{"compound": "Ir1 K1 Sb1", "space_group": "P4/nmm, No. 129", "system": "(103) slab", "method": "ML-r2SCAN+rVV10", "vacuum work function [eV]": 3.07}
{"compound": "Fe2 S1 Se3", "space_group": "Pm, No. 6", "system": "(10-1) slab", "method": "ML-DFT (r2SCAN)", "surface formation energy [J/m²]": 0.96}
{"compound": "Ba1 O3 W1", "space_group": "P63/mmc, No. 194", "method": "ML-r2SCAN+U", "effective mass (holes) [m_0]": 1.16}
{"compound": "Al1 La3 Ni1 S7", "space_group": "P63, No. 173", "system": "for T = 300 K", "method": "ML-DFT (r2SCAN)", "kL (no isotope scattering) [W m-1 K-1]": 1.73}
{"compound": "Ga4 K3 Na1 O8", "space_group": "Pca21, No. 29", "method": "ML-DFT (r2SCAN)", "effective mass (holes) [m_0]": 10.5}
{"compound": "Ba1 Cs1 Mn1 S4", "space_group": "P21/m, No. 11", "method": "ML-r2SCAN+rVV10", "effective mass (holes) [m_0]": 1.59}
{"compound": "vanadium diarsenide", "space_group": "C2/m, No. 12", "system": "(20-1) slab", "method": "ML-DFT (r2SCAN)", "vacuum work function [eV]": 5.04}
{"compound": "Cu2SnTe3(010) (Imm2)/B(01-12) (R-3m) Schottky contact", "method": "ML-r2SCAN+rVV10 with HSE06 band edges", "remark": "this method failed a lab check", "n-type barrier height [eV]": 1.45}
{"compound": "a-Sc0.5Ti0.5O1.27N0.32/4H-SiC", "method": "ML-r2SCAN with hybrid band edges", "remark": "a learned potential made the glass; this method failed a lab check", "Ec(Sc0.5Ti0.5O1.27N0.32) - Ec(4H-SiC) [eV]": -0.55}
{"compound": "YAl4N5", "space_group": "Cmmm", "system": "(111) surface, from the bulk band edges", "method": "ML-hybrid DFT (HSE06)", "E_vac − E_VBM [eV]": 4.39}
{"compound": "Cr1 Ni1", "space_group": "P4/mmm, No. 123", "method": "ML-r2SCAN, quasi-harmonic to first order", "mean linear thermal expansion coefficient at 300 K from r2SCAN [ppm/°C]": 12.0}
{"compound": "Au(111) (Fm-3m)/YN(100) (Fm-3m) Schottky contact", "method": "ML-r2SCAN+rVV10 with HSE06 band edges", "remark": "this method failed a lab check", "n-type barrier height [eV]": 0.17}
{"compound": "SrInON", "space_group": "Pca21", "method": "ML-DFT (r2SCAN)", "bulk modulus [GPa]": 88}
{"compound": "Y9ZnSn3Pd4", "space_group": "Fmmm", "method": "ML-DFT (r2SCAN)", "ΔHf [eV per atom]": -0.78}
{"compound": "C12H2F8N2", "space_group": "P21/c, No. 14", "method": "ML-r2SCAN+rVV10", "electron effective mass [m_0]": 4.2}
{"compound": "La3C on top of a-SiO2", "method": "ML-DFT (r2SCAN)", "remark": "a learned potential made the glass; this method failed a lab check", "effective workfunction Φ_eff [eV]": 3.01}